A fitted model's guesses for materials that may not exist

formula; symmetry; case; theory; remark; result
Ba2La6SnSb3Te14; Cm, no. 8; neutral barium monovacancy, Ba-rich growth conditions; ML-r2SCAN+rVV10; -; ΔEf 4.9 eV
Sr8YSc3Bi4Se20; Imm2, no. 44; -; ML-r2SCAN; -; estimated band-gap energy 1.5 eV
Ge9Si8Te77Se6 glass; -; -; ML-HSE06; a learned potential made the glass; estimated gap without tail states 1.4 eV
Sr4MgSi4NiO14; C2, no. 5; -; ML-r2SCAN; -; static εr 9